Estimates only: a machine-learned model predicted what each named method would give, and no value below is a calculation or measurement. Some random noise has been added.

Property: binding energy (neutral pair relative to its separate neutral parts, positive if bound); system: Si with one Cl atom in an interstitial position sitting right next to a single Br atom replacing Si; ML-predicted HSE06 value: 2.2 eV.
At the ML-predicted HSE06 level, the incremental binding energy (separate cluster and interstitial minus the combined complex, all neutral) for germanium containing the Pt_i defect attached to a dopant-vacancy complex of composition N4V is 0.8 eV.
Within the ML-predicted HSE06 approximation, the binding energy (drop in energy from two distant neutral defects to one neutral pair) for the first-neighbour pair formed by one Sc atom in place of a host Ge atom and one Pt atom in place of a host Si atom in SiGe, ordered as zinc blende (the real alloy is random) takes the value about 1.4 eV.
What does ML-predicted HSE06 give for the pair binding energy (neutral charge states, negative if unbound) of the nearest-neighbour pair of a single W atom replacing Ge and an extra Co atom between lattice sites in Ge? about 2.1 eV.
